Machine-learning estimates, not calculations

Calculations on Pm-3m PrMg(100) on Pnma ZrGe(010) with ML-estimated r2SCAN+rVV10 yield a W$_{sep}$ of 2.27 J/m2.